Crystal  Theory  GB segregation free energy [eV]
Ge-doped W at 400 K  ML-r2SCAN meta-GGA  -1.52
In-doped Ag at 600 K  ML-r2SCAN meta-GGA  -0.12
Tc-doped Cu at 750 K  ML-r2SCAN meta-GGA  -0.29
S-doped W at 500 K  ML-r2SCAN meta-GGA  -2.94
Bi-doped Rh at 600 K  ML-r2SCAN meta-GGA  -0.94
Ca impurity in HCP Co at T = 550 K  ML-r2SCAN meta-GGA  -1.38
N in W at 550 K  ML-r2SCAN meta-GGA  -2.86
S-doped Ni at 500 K  ML-r2SCAN meta-GGA  -1.26
Y in Au at 600 K  ML-r2SCAN meta-GGA  -0.43
Te-doped Pd at 500 K  ML-r2SCAN meta-GGA  -0.55
Mg-doped Al at 600 K  ML-r2SCAN meta-GGA  -0.32
Tl-doped Al at 750 K  ML-r2SCAN meta-GGA  -0.74